Predictions of a model fitted to DFT for real and hypothetical materials

compound & space group & case & functional & remark & result \\
\hline
Mg2Pa2Cl5 & Im-3m & - & ML-r2SCAN & - & estimated band gap 0.00 eV \\
Ga$_2$As$_2$Se$_6$ & P2$_1$/c, No. 14 & interstitial sodium atom (Na$_{\mathrm{i}}$) & an ML model of the study of a defect (r²SCAN+rVV10, against HSE06's band edges) & further charges may be stable & defect formation energy at mid-gap under the most favorable growth conditions 0.77 eV \\
Hf$_4$Ti$_3$Si$_{11}$Ag$_6$O$_{39}$ & P2$_1$, No. 4 & - & ML-HSE06 & - & optical permittivity ε$_{opt}$ 3.22 \\
a-Ge$_{0.7}$Hf$_{0.3}$O$_{1.71}$N$_{0.19}$/monolayer WSe$_2$ heterojunction & - & - & ML-r²SCAN with hybrid band edges & a learned potential made the glass; this method failed a lab check & conduction band offset E$_c$(Ge$_{0.7}$Hf$_{0.3}$O$_{1.71}$N$_{0.19}$) − E$_c$(WSe$_2$) 0.26 eV \\
38.9In$_2$O$_3$·61.1GeO$_2$ glass & - & - & ML-r2SCAN & a learned potential made the glass & static relative permittivity ε$_r$ 12.6 \\
rhombohedral In1 Rh1 Se3 & R3c & - & ML-r2SCAN & - & average electron effective mass 0.62 m0 \\
K$_3$Ba$_2$PaS$_6$ & C2/m, No. 12 & - & ML-r²SCAN+rVV10 & - & effective mass of a hole (m*$_h$) 3.6 m0 \\
TiAsTe4 & P4/m & (130) surface & ML-r²SCAN+rVV10 & - & E$_{vac}$ − E$_F$ 4.91 eV \\
In0.9375Ga0.0625As0.6875P0.3125/In0.4375Ga0.5625P on GaAs(001) & - & - & ML-HSE06 + spin-orbit coupling & this method failed a lab check & valence band offset E$_v$(In$_{0.9375}$Ga$_{0.0625}$As$_{0.6875}$P$_{0.3125}$) − E$_v$(In$_{0.4375}$Ga$_{0.5625}$P) 0.62 eV \\
LiGeSbTe$_3$ & P3m1, No. 156 & - & ML-r2SCAN & - & bulk elastic modulus 32.4 GPa \\
C$_{22}$H$_{24}$La$_2$O$_{16}$ & P$\bar{1}$, No. 2 & neutral oxygen-site vacancy (VO), O-rich & ML-r2SCAN & - & defect formation energy 3.66 eV \\
NaIn$_2$AgPt$_2$O$_8$ & C2, No. 5 & - & ML-r2SCAN & - & optical permittivity ε$_{opt}$ 5.53 \\